Estimates from a network trained on simulations for materials that may not exist.

Calculations on Ga4O7 [P-1] with ML-HSE06 yield an energy of formation of -1.69 eV per atom.

With ML-r2SCAN+U, we obtain for YFeO4 [I4122] (remark: without LO-TO splitting) a top optical phonon of 787 cm⁻¹.